formula & symmetry & case & method & remark & result \\
\hline
Zn$_{4}$Sc$_{6}$O$_{12}$Se & I-43m & neutral Vac$_{Sc}$ center, μ_Sc at the Sc-rich limit & ML-r2SCAN meta-GGA & - & E$_{form}$ 13.1 eV \\
In$_{0.3125}$Ga$_{0.6875}$As$_{0.75}$Sb$_{0.25}$/CdSe$_{0.875}$S$_{0.125}$ heterojunction on a (001) InP substrate & - & - & ML-HSE06+SOC & this method failed a lab check & conduction band offset E$_{c}$(CdS$_{0.125}$Se$_{0.875}$) − E$_{c}$(In$_{0.3125}$Ga$_{0.6875}$As$_{0.75}$Sb$_{0.25}$) -0.2 eV \\
amorphous As23Ge38Te23Sb16 & - & - & ML-r²SCAN+rVV10 & a learned potential made the glass & formation energy per atom 0.1 eV/atom \\
Zn2GaNbN4 & Cm & - & ML-r2SCAN meta-GGA & - & hole effective mass m$_{h}$* 1.3 m_0 \\
Tl$_{2}$Pb$_{2}$S$_{3}$ & R-3m & - & ML-r²SCAN+rVV10 & - & formation energy -0.5 eV/atom \\
CuAlS2 & P-4m2 & Rh on Al's site & ML-HSE06 hybrid DFT & further charges may be stable & (0/-) defect level above the top of the valence band 1.1 eV \\
amorphous Ge$_{24.9}$Si$_{4.8}$In$_{3.1}$Ga$_{1.4}$O$_{65.9}$ & - & - & ML-r²SCAN+rVV10 & a learned potential made the glass & Young's modulus of elasticity 50 GPa \\
CuZn(110) in contact with KCl(110) (rock salt type) & - & - & ML-r²SCAN+rVV10 with HSE06 band edges & - & Schottky barrier Φ$_{n}$ 3.0 eV \\
tetragonal BaNb$_{7}$O$_{9}$(001)/chalcopyrite AgGaTe$_{2}$(101) & - & - & ML-r²SCAN+rVV10 with HSE06 band edges & this method failed a lab check & Schottky barrier Φ$_{n}$ 0.4 eV \\
SrCuSi$_{2}$O$_{6}$(001) surface & I4/mmm & - & ML-r2SCAN meta-GGA & - & specific surface energy 0.8 J/m² \\
amorphous tantalum-germanium-antimony-selenium (10 at.% Ta, 14 at.% Ge, 18 at.% Sb and 58 at.% Se) & - & - & ML-r²SCAN+D3 & a learned potential made the glass & formation energy per atom -0.3 eV/atom \\
BaFe$_{2}$AsPd$_{4}$ & P4/nmm & - & ML-r2SCAN meta-GGA & - & formation energy -0.4 eV/atom \\
TaNbH2O4 & P63/mmc & temperature: 300 & ML-r2SCAN meta-GGA & - & isotopically pure average lattice thermal conductivity at 300 K (r2SCAN, BTE) 21 W m⁻¹ K⁻¹ \\
OsZnBi & I4/mmm & - & ML-r2SCAN meta-GGA & - & formation energy 0.2 eV/atom \\
Si$_{2}$S & C2/m & - & ML-r2SCAN meta-GGA & - & bulk elastic modulus 40 GPa \\
Cd$_{3}$Te$_{2}$Se & Cc & N$_{Se}$ center & ML-r²SCAN+rVV10 with HSE06 band edges & further charges may be stable & (0/-) defect level above the top of the valence band 0.0 eV \\
monolayer α-In2Se3 (tetrahedral In down) on Ca2N & - & - & ML-r²SCAN+rVV10 & - & work of separation without relaxation 3.1 J/m² \\
Cmcm ScSi(010) on P-3m1 Y2O3(0001) & - & - & ML-r²SCAN+rVV10 & this method failed a lab check & interface separation energy 1.1 J/m² \\
TaNi2Ga on 6H-SiC(0001) & - & - & ML-r²SCAN with HSE06 band edges & this method failed a lab check & Schottky barrier Φ$_{n}$ 0.7 eV \\
Ag(111) on Si2N2O(010) (sinoite structure) & - & - & ML-r²SCAN+rVV10 with HSE06 band edges & - & Schottky barrier Φ$_{n}$ 4.3 eV \\
hulsite (Fe$_{3}$O$_{2}$(BO$_{3}$)) & - & T = 300 K & ML-r²SCAN+U & - & lattice thermal conductivity κ$_{pure}$ of isotopically pure material 6 W m⁻¹ K⁻¹ \\
Zn$_{2}$SI$_{2}$(10-10) surface & P3m1 & from the bulk band edges & ML-r²SCAN+rVV10 & - & ionization potential (IP) 6.0 eV \\
Fm-3m Au(100) on Fd-3m MgIn2S4(100) & - & - & ML-r²SCAN+rVV10 with HSE06 band edges & this method failed a lab check & Schottky barrier Φ$_{n}$ 0.4 eV \\
Mg$_{2}$Ga$_{2}$S$_{5}$ & P-3m1 & - & ML-r²SCAN+rVV10 & - & isotopically pure average lattice thermal conductivity at 300 K (r2SCAN, BTE) 10 W m⁻¹ K⁻¹ \\
MnPd$_{6}$Sn(110) surface & P4/mmm & - & ML-r2SCAN meta-GGA & - & work function 4.5 eV \\
Ru solute in Al at 450 K & - & - & ML-r2SCAN meta-GGA & - & GB segregation free energy -0.5 eV \\
amorphous SiC$_{13.286}$ (2.207 g/cc) & - & - & ML-r²SCAN+rVV10 & a learned potential made the glass & formation energy per atom 0.6 eV/atom \\
Mn & Im-3m & dilute In impurity & ML-r2SCAN meta-GGA & - & E$_{sol}$ relative to the pure solute element 0.1 eV \\
Hf2Ti6PdRh6 & Immm & - & ML-r2SCAN meta-GGA & - & free-carrier plasma frequency 3.3 eV \\
HgP2SeS3 & Cm & - & ML-r2SCAN meta-GGA & - & ε$_{∞}$ 7.6 \\
monolayer α-In$_{2}$Se$_{3}$ (octahedral In down) contacted by PdBi$_{2}$ & - & - & ML-r²SCAN+rVV10 with HSE06 band edges & this method failed a lab check & Schottky barrier Φ$_{n}$ -0.5 eV \\
KNp(CoO4)2 & P-1 & - & ML-r²SCAN and HSE06 & - & static dielectric constant κ 10 \\